Within ML-r2SCAN+rVV10, hexagonal Mg(0001) grown on rhombohedral CaCO3(10-14) (remark: this method failed a lab check) is found to have a work of interfacial separation of 0.44 J m-2.
Fm-3m TbTe(100) on Immm CsS(011) was studied in ML-r2SCAN+rVV10 (remark: this method failed a lab check), where its work of interfacial separation equals 0.38 J m-2.
Within ML-r2SCAN+rVV10, cubic CaF2(110) grown on monoclinic SrBi2O4(100), lattice match 2 (remark: this method failed a lab check) is found to have a work of interfacial separation of 0.41 J m-2.
hexagonal GaN(10-10) grown on monoclinic In6S7(001) was studied in ML-r2SCAN+rVV10 (remark: this method failed a lab check), where its work of interfacial separation equals 0.98 J m-2.
hexagonal NbN(10-10) grown on cubic Ni3Ge(100) was studied in ML-r2SCAN+rVV10 (remark: this method failed a lab check), where its work of interfacial separation equals 3.55 J m-2.
trigonal CaMg2Sb2(0001) grown on hexagonal WC(11-20) was studied in ML-r2SCAN+rVV10 (remark: this method failed a lab check), where its work of interfacial separation equals 2.20 J m-2.
hexagonal PbI2(0001) [4H polytype] grown on cubic MgSe(100) was studied in ML-r2SCAN+rVV10 (remark: this method failed a lab check), where its work of interfacial separation equals 0.22 J m-2.
Within ML-r2SCAN+rVV10, cubic Ca3SnO(100) grown on cubic AlAs(100) (remark: this method failed a lab check) is found to have a work of interfacial separation of 1.59 J m-2.
Within ML-r2SCAN+rVV10, tetragonal ZnP2(001) grown on monoclinic SmNbO4(22-1) (remark: this method failed a lab check) is found to have a work of interfacial separation of 0.90 J m-2.
Fd-3m LuIr2(100) on 4H SiC(0001)B, fit 3 was studied in ML-r2SCAN+rVV10 (remark: this method failed a lab check), where its work of interfacial separation equals 4.67 J m-2.
Within ML-r2SCAN+rVV10, NaCl-type HoS(100) grown on hexagonal WC(10-10), lattice match 2 (remark: this method failed a lab check) is found to have a work of interfacial separation of 2.81 J m-2.
Within ML-r2SCAN+rVV10, cubic CuBr(100) grown on rhombohedral NaInSe2(10-14) (remark: this method failed a lab check) is found to have a work of interfacial separation of 0.54 J m-2.